Calculated results with some random noise added

{"formula": "bixbyite In2O3", "case": "F_O-Sn_In complex", "xc": "approximate HSE06", "binding energy, neutral complex from neutral partners [eV]": -0.49}
{"formula": "wurtzite GaN", "sg": "P63mc", "case": "complex of a vacancy left by a missing N atom and As occupying one N site at nearest-neighbour separation", "xc": "approximate HSE06", "Fermi-level-dependent binding energy at the valence band's top [eV]": -0.2}
{"formula": "monoclinic ZrO2", "sg": "P21/c", "case": "C_O-Mg_Zr pair", "xc": "approximate HSE06", "binding energy evaluated at the conduction band's bottom [eV]": -1.19}
{"formula": "wurtzite AlN", "sg": "P63mc", "case": "substitutional Be on the Al site and the V_N defect on neighbouring sites", "xc": "approximate HSE06", "binding energy (positive if they attract) (Be_Al(-1) + v_N(+1) → Be_Al–v_N(0)) [eV]": 1.05}
{"formula": "α-quartz SiO2", "case": "1NN complex of the F-on-O substitution with the B_Si substitutional defect", "xc": "approximate HSE06", "remark": "the host may rearrange around F_O(0)", "binding energy for all-neutral constituents [eV]": 6.48}
{"formula": "monoclinic HfO2", "case": "nearest-neighbour configuration of a single Al atom replacing Hf and Cu at an interstitial site", "xc": "approximate HSE06", "binding energy (positive if they attract) (Al_Hf(-1) + Cu_i(+1) → Al_Hf–Cu_i(0)) [eV]": 1.1}
{"formula": "InGaZnO4", "sg": "P2/m", "case": "nearest-neighbor pair of a H atom at an interstitial site and a H interstitial, an ordered alloy", "xc": "approximate HSE06", "binding energy (Fermi level at mid-gap) [eV]": -0.17}
{"formula": "α-Al2O3", "case": "Hf substituting for Al adjacent to one Mg atom in place of a host Al atom", "xc": "approximate HSE06", "binding energy (positive if they attract) (Hf_Al(+1) + Mg_Al(-1) → Hf_Al–Mg_Al(0)) [eV]": 0.38}
{"formula": "HfZrO4", "sg": "Pc", "case": "Ga on Hf's site next to Ta on Hf's site, an ordered alloy", "xc": "approximate HSE06", "binding energy for all-neutral constituents [eV]": 4.37}
{"formula": "silicon", "case": "As_Si substitution next to an extra, interstitial Cl atom", "xc": "approximate HSE06", "binding energy for As_Si(+1) + Cl_i(+1) → As_Si–Cl_i(+2) [eV]": -0.67}
{"formula": "β-Si3N4", "case": "substitutional Si on the N sublattice beside B in place of one Si atom", "xc": "approximate HSE06", "remark": "B_Si–Si_N can rearrange into a lower defect", "pair binding energy (B_Si(0) + Si_N(+1) → B_Si–Si_N(+1)) [eV]": 2.59}
{"formula": "4H-SiC", "case": "N substituting for C paired with a P atom occupying a Si site", "xc": "approximate HSE06", "pair binding energy (N_C(+1) + P_Si(+1) → N_C–P_Si(+2)) [eV]": -1.46}
{"formula": "B4 ZnO", "case": "vacancy on the Zn sublattice and a vacant Zn site side by side", "xc": "approximate HSE06", "remark": "the host may rearrange around v_Zn–v_Zn(0)", "binding energy with pair and constituents neutral [eV]": 1.42}
{"formula": "α-quartz GeO2", "sg": "P3121", "case": "H_i interstitial beside the O vacancy", "xc": "approximate HSE06", "remark": "v_O–H_i(+3) may not be converged", "binding energy for v_O(+2) + H_i(+1) → v_O–H_i(+3) [eV]": -0.8}
{"formula": "zinc-blende GaAs", "case": "C_As-Ga_As pair", "xc": "approximate HSE06", "binding energy (positive if they attract) (between neutral defects) [eV]": 0.86}
{"formula": "bulk hexagonal BN", "case": "N at a B site next to a H atom at an interstitial site", "xc": "approximate HSE06", "E_B (neutral) [eV]": 2.41}
{"formula": "zinc-blende ZnS", "case": "Al_Zn-H_i complex", "xc": "approximate HSE06", "binding energy at E_F = the valence band's top [eV]": -0.64}